Machine-learned estimates follow: all values approximate what the named method would give, and none is a calculation or measurement. Some random noise has been added.

[estimated DFT (r2SCAN)] The dopant segregation energy (positive if the dopant prefers the semiconductor interior to every interface site) for a substitutional Se atom at the interface of Si(110) with an overlayer of ZrMo2 (remark: an idealized interface) is -2.6 eV.
If you need the association energy (positive means attraction) for neutral pair from neutral constituents for F on O's site next to interstitial vanadium in HfO2 (Pca21), estimated hybrid DFT (HSE06) gives -0.24 eV.
System: the (Se_N + Zr_i) complex in wurtzite aluminium nitride; functional: estimated hybrid DFT (HSE06); pair binding energy (positive if bound) for neutral pair from neutral constituents: -0.42 eV.
With the estimated DFT (r2SCAN) functional, the relaxed work of separation (cost per unit area of detaching the film, with the impurity on the more favourable face) for Os(0001) on B-ended TiB2(0001) with 5.4 atoms/nm² of N where the two meet (remark: not checked against measurements) works out to 2.1 J/m2.
The short answer is that the estimated hybrid DFT (HSE06) binding energy (positive if they attract) (between neutral defects) for a vacancy of Ge next to Mo on Ge's site in diamond-cubic Ge (Fd-3m) is about 1.9 eV.
Applied to the SrSi/Ge(001) heterointerface hosting the Li interstitial (remark: an idealized interface), estimated DFT (r2SCAN) gives the segregation energy per atom (most stable interface position minus a position inside the semiconductor) as about -1.0 eV.
Within the estimated hybrid DFT (HSE06) approximation, the complex binding energy (positive if bound) for neutral defects for a Br–Re defect pair (Br_N–Re_B) in hexagonal boron nitride takes the value 5.70 eV.
The estimated r2SCAN+rVV10 number for the relaxed work of separation (cost per unit area of detaching the film, with the impurity on the more favourable face) of an overlayer of Ag(001) on Mo2N(001) with C at 1/3 monolayer coverage at the buried interface (remark: this method has passed no lab check, and failed one on pairs that react) is about 1.3 J/m2.
In the case of the nitrogen self-interstitial neighboring a gallium vacancy in gallium(III) nitride, the binding energy of the complex (neutral defects, positive means attraction) from estimated hybrid DFT (HSE06) is 3.9 eV.
The predicted impurity-modified work of separation for a layer of NiAl(110) on a substrate of V2C(111) with 0.14 ML of S sandwiched between them (remark: not checked against measurements), using estimated DFT (r2SCAN), is 1.5 J/m2.
Next is the interface between Cu(001) and Sb2O3(100) containing Cl at 0.67 monolayer coverage (remark: not checked against measurements), where estimated DFT (r2SCAN) puts the interfacial work of separation at 0.17 J/m2.
For the relaxed film-substrate work of separation for Ga-ended Ti2GaC(0001) covered first with Al at an areal density of 8.8 nm^-2 and then with Pt(111) (remark: this method has passed no lab check, and failed one on pairs that react), the estimated r2SCAN+rVV10 value is 2.9 J/m2.
The binding energy (neutral defects, energy released on pairing) for the F(i)–Ru(i) center in rutile (titanium dioxide), according to estimated hybrid DFT (HSE06), is 3.24 eV.
The predicted E_bind (isolated defects minus complex) for neutral pair from neutral constituents for a Fe–Ru defect pair (Feᵢ–Ru(Ge)) in diamond-cubic Ge (Fd3̄m, #227), using estimated hybrid DFT (HSE06), is 1.30 eV.
[estimated r2SCAN+rVV10] The separation energy per unit area (after relaxation, impurity kept on the side that minimizes the energy) for Ti(0001)/ZnF2(100) with S at a coverage of 0.80 ML between film and substrate (remark: this method has passed no lab check, and failed one on pairs that react) is 0.8 J/m2.
For reference, the estimated hybrid DFT (HSE06) pairing energy (positive means attraction) for neutral defects for As_O–La_Sc in C-type Sc2O3 is about -0.3 eV.
The estimated hybrid DFT (HSE06) functional places the Eb (> 0 is attractive) for neutral defects for the W–Fe complex (WGe–FeGe) in zinc-blende Si0.5Ge0.5 (long-range-ordered alloy) at 0.53 eV.
Estimated hybrid DFT (HSE06) puts the pairing energy for neutral defects (energy released on pairing) for a vacancy of O next to Bi on Ti's site in rutile TiO2 (P42/mnm) at about 1.7 eV.
